{"compound": "Bi3O2Te3", "space_group": "I4/mmm, no. 139", "method": "ML-r²SCAN+rVV10", "bulk elastic modulus [GPa]": 57}
{"compound": "BaFe(SnO3)2", "space_group": "P-1, no. 2", "method": "ML-r²SCAN+U", "bulk elastic modulus [GPa]": 103}
{"compound": "ZnFe12CuN4O4", "space_group": "P3m1, no. 156", "method": "ML-r²SCAN", "bulk elastic modulus [GPa]": 157}
{"compound": "CaPbMgSeO6", "space_group": "Pc, no. 7", "method": "ML-r²SCAN+rVV10", "bulk elastic modulus [GPa]": 136}
{"compound": "strontium rhodium copper silicide (SrRhCuSi)", "space_group": "R3m, no. 160", "method": "ML-r²SCAN", "bulk elastic modulus [GPa]": 82}
{"compound": "europium zirconium tungsten oxide (EuZr6WO16)", "space_group": "P3m1, no. 156", "method": "ML-r²SCAN", "bulk elastic modulus [GPa]": 171}
{"compound": "praseodymium titanium copper oxide (Pr2TiCuO)", "space_group": "P4/mmm, no. 123", "method": "ML-r²SCAN", "bulk elastic modulus [GPa]": 91}
{"compound": "lithium barium tin telluride (Li2BaSnTe4)", "space_group": "I-42m, no. 121", "method": "ML-r²SCAN+rVV10", "bulk elastic modulus [GPa]": 27}
{"compound": "Hf3P2S3", "space_group": "P21/m, no. 11", "method": "ML-r²SCAN+rVV10", "bulk elastic modulus [GPa]": 73}
{"compound": "Co8Ga", "space_group": "C2/m", "method": "ML-r²SCAN+rVV10", "bulk elastic modulus [GPa]": 206}
{"compound": "Mg8Hg3MoSbTe11", "space_group": "P1, no. 1", "method": "ML-r²SCAN+rVV10", "bulk elastic modulus [GPa]": 38}
{"compound": "lutetium bismuth silicide (LuBiSi)", "space_group": "P-6m2, no. 187", "method": "ML-r²SCAN", "bulk elastic modulus [GPa]": 66}